Estimates, from a fitted model

ML-estimated lattice constant a [nm]:
P6/mmm LaMn6Ge6: 0.531
P31c Re3S7Br7: 0.98
P6_3/mcm Ce5.04Al0.208Si2.44Pb0.312: 1.02
P6_3/m Gd2As7Ru12: 0.87
P63/m In2Rh(AsO4)3: 0.87
P4/mbm In2NiB2Ir5: 0.76
Fm-3m ClCoO2Rb2: 0.545
F-43m BaFeSb: 0.477
I4mm Ca4SbPO: 0.459
P6_3mc Zn0.94Fe0.06S: 0.395
I4/mmm Ba2Co2Se2OF2: 0.415
P4/nmm DyScBi: 0.431
P-3 Ge2P6Mo4O25: 0.88
Fm-3m PPbAu2: 0.615
P-3m1 Ge0.5Sn0.5Cr4Te7: 0.69
I4cm Cr3Ba5F19: 0.72
P-62m SmPAg: 0.66
Pm-3m Sm3RuC: 0.68
R-3m Co3Sn0.17In1.83S2: 0.577
Fd-3m La2Hf0.42Zr1.58O7: 1.11
P6_3/mmc In0.9S0.1: 0.98
P6_3mc Na3Ca3GaAs4: 0.93
I4_1/a EuMoO4: 0.575
P63/mmc Zr2Al0.39Sb0.61C: 0.339
P6_3/mmc LaPdSi: 0.429
P6/mmm Gd2Sn3Ni: 0.561
I4_1/a RbReS4: 0.82
Pm-3m HfK0.75Cs0.25: 0.506
F-43m V0.86FeGa0.9In0.1: 0.69
Pm-3m Tm3CN: 0.414
Fm-3m Ba2TmIrSe6: 1.04
Fm-3m Mn2SnTi: 0.607